Throughout this document, values are a machine-learned model's estimates of what the named functional would produce, not calculations or measurements. Some random noise has been added.

Our estimated r²SCAN estimate of the segregation energy per dopant atom for a single Cl interstitial located at the Si(110)/TaGe2 boundary (remark: an idealized interface) is about -3.3 eV.
For the best-site segregation energy of Zn on a host lattice site at an interface site in the La5Si3/Si(001) stack (remark: an idealized interface), estimated r²SCAN yields -1.6 eV.
If estimated r²SCAN is used for interstitial Ru at the buried interface of Yb3Si5-covered Ge(001) (remark: an idealized interface), the resulting solute segregation energy (energy with the dopant at its preferred interface site less that with it in the semiconductor) is about -2.8 eV.
We report the estimated r²SCAN segregation energy (negative when the best interface site is more stable than a site inside the semiconductor) for substitutional Ga on the Si site at the plane of contact between Er5Si3 (Mn5Si3 type) and Si(111) (remark: an idealized interface) as -0.9 eV.
With exchange and correlation described by estimated r²SCAN, the interfacial segregation energy (energy at the preferred interface site, taking the semiconductor interior as zero) for the N_i defect located at the Si(001)/V3Ge boundary (remark: an idealized interface) is -2.1 eV.
Density functional theory with estimated r²SCAN puts the interfacial dopant segregation energy for the PdGe/Ge(111) heterointerface hosting As on a host lattice site (remark: an idealized interface) at about -1.07 eV.
Density functional theory with estimated r²SCAN puts the bulk-to-interface segregation energy for one Mg atom in place of a host Si atom at the buried interface of Au (fcc)-covered Si(111) (remark: an idealized interface) at -4.7 eV.
Estimated r²SCAN segregation energy per dopant atom for a single Te atom replacing Ge at the junction of TiN and Ge(110) (remark: an idealized interface): -2.6 eV.
Method: estimated r²SCAN; property: solute segregation energy (energy with the dopant at its preferred interface site less that with it in the semiconductor); structure: VGe2 on Si(110) with an extra Mn atom between lattice sites at the interface (remark: an idealized interface); value: -1.6 eV.
According to estimated r²SCAN, the interfacial segregation energy for a substitutional In atom at the junction of Zn (hcp) and Si(110) (remark: an idealized interface) equals -1.94 eV.
As for substitutional C at the boundary between Si(110) and a film of CaSi (remark: an idealized interface), the best-site segregation energy (interface minus semiconductor interior) with estimated r²SCAN comes out at -0.83 eV.
Applied to Cr at an interstitial site at the interface that Si(111) forms with YCu2 (remark: an idealized interface), estimated r²SCAN gives the energy of segregation (dopant at the optimal interface site minus dopant in the semiconductor) as -1.7 eV.
